ML-hybrid DFT (HSE06) predicts that the Zr$_\text{Sm}$ defect in rhombohedral SmOF (remark: further charges may be stable; 4f levels left out) has a trap level E$_t$ − E$_v$ (+/0) of 5.38 eV.
ML-hybrid DFT (HSE06) predicts that Sc on Ba's site in LiBaScTe3 (Cmcm) (remark: further charges may be stable) has a trap level E$_t$ − E$_v$ (+/0) of 1.18 eV.
ML-hybrid DFT (HSE06) gives the La$_\text{Ba}$ defect in ordered BaSe$_{0.8}$S$_{0.2}$ (No. 71) (remark: further charges may be stable) a trap level E$_t$ − E$_v$ (+/0) of 2.84 eV.
ML-hybrid DFT (HSE06) gives Ge on P's site in SnGeP2 (I-42d) (remark: further charges may be stable) a trap level E$_t$ − E$_v$ (+/0) of 0.01 eV.
ML-r2SCAN with HSE06 band edges predicts that the Vac$_\text{F}$ defect in SrCuSF (No. 129) (remark: further charges may be stable) has a trap level E$_t$ − E$_v$ (+/0) of 2.08 eV.
ML-hybrid DFT (HSE06) gives the Vac$_\text{F}$ defect in RbBF$_4$ (No. 62) (remark: further charges may be stable) a trap level E$_t$ − E$_v$ (+/0) of 7.38 eV.
ML-r2SCAN+rVV10 with HSE06 band edges gives the Vac$_\text{H}$ defect in RbKPdH$_2$ (No. 107) (remark: further charges may be stable) a trap level E$_t$ − E$_v$ (+/0) of 0.95 eV.
ML-r2SCAN with HSE06 band edges gives the La$_\text{Zr}$ defect in TlScZr$_3$Ti$_4$O$_{16}$ (No. 1) (remark: further charges may be stable) a trap level E$_t$ − E$_v$ (+/0) of 0.78 eV.
ML-DD-RSH-CAM gives the Sn$_\text{i}$ defect in Mg$_2$ZrSn$_2$Se$_8$ (No. 19) (remark: further charges may be stable) a trap level E$_t$ − E$_v$ (+/0) of 1.54 eV.
ML-r2SCAN with HSE06 band edges gives a Sm atom occupying a Mg lattice site in Mg5ZnO6 (C2/m, monoclinic) (remark: further charges may be stable; 4f levels left out) a trap level E$_t$ − E$_v$ (+/0) of 5.42 eV.
ML-r2SCAN with HSE06 band edges gives the Vac$_\text{O}$ defect in CaWO$_4$ (No. 88) (remark: further charges may be stable) a trap level E$_t$ − E$_v$ (+/0) of 3.54 eV.
ML-hybrid DFT (HSE06) gives the F$_\text{Se}$ defect in ordered GeSe$_{1.5}$S$_{0.5}$ (No. 3) (remark: further charges may be stable) a trap level E$_t$ − E$_v$ (+/0) of 1.15 eV.
ML-hybrid DFT (HSE06) predicts that Si on Ca's site in CaCdSi2P4 (I-4) (remark: further charges may be stable) has a trap level E$_t$ − E$_v$ (+/0) of 0.96 eV.
ML-hybrid DFT (HSE06) predicts that La on P's site in LiRhP2O7 (P21) (remark: further charges may be stable) has a trap level E$_t$ − E$_v$ (+/0) of 0.59 eV.
ML-hybrid DFT (HSE06) gives Te on Tl's site in CsTlTe (Pnma) (remark: further charges may be stable) a trap level E$_t$ − E$_v$ (+/0) of 0.73 eV.
ML-hybrid DFT (HSE06) predicts that the Li$_\text{i}$ defect in VO(PO$_4$) (No. 85) (remark: further charges may be stable) has a trap level E$_t$ − E$_v$ (+/0) of 2.09 eV.
ML-r2SCAN with HSE06 band edges predicts that the F$_\text{O}$ defect in columbite-type ZnV$_2$O$_6$ (remark: further charges may be stable) has a trap level E$_t$ − E$_v$ (+/0) of 2.53 eV.
ML-r2SCAN with HSE06 band edges gives the P$_\text{N}$ defect in zinc-blende AlN (remark: further charges may be stable) a trap level E$_t$ − E$_v$ (+/0) of 1.17 eV.
ML-hybrid DFT (HSE06) gives the Tm$_\text{Ba}$ defect in BaZrN$_2$ (No. 129) (remark: further charges may be stable; 4f levels left out) a trap level E$_t$ − E$_v$ (+/0) of 2.13 eV.
ML-hybrid DFT (HSE06) predicts that Mg on Na's site in Na2O (Pn-3m) (remark: further charges may be stable) has a trap level E$_t$ − E$_v$ (+/0) of 3.02 eV.
ML-r2SCAN with HSE06 band edges gives the Lu$_\text{i}$ defect in LuTaO$_4$ (No. 88) (remark: further charges may be stable) a trap level E$_t$ − E$_v$ (+/0) of 4.79 eV.
ML-r2SCAN with HSE06 band edges gives the F$_\text{O}$ defect in ZnHfO$_3$ (No. 148) (remark: further charges may be stable) a trap level E$_t$ − E$_v$ (+/0) of 5.11 eV.
ML-r2SCAN with HSE06 band edges gives the Cl$_\text{O}$ defect in Mg$_3$SnO (No. 221) (remark: further charges may be stable) a trap level E$_t$ − E$_v$ (+/0) of 0.36 eV.
ML-DD-RSH-CAM predicts that Y on Al's site in GaAlF6 (R-3) (remark: further charges may be stable) has a trap level E$_t$ − E$_v$ (+/0) of 3.73 eV.